Surrogate-model predictions

compound & symmetry & case & functional & remark & transition level ε(4-/3-) measured from the VBM [eV] \\
\hline
monoclinic hafnium dioxide & P2_1/c & magnesium–oxygen complex (Mg(Hf)–O(Hf)) & ML-predicted HSE06 & shallow levels aren't counted & 3.78 \\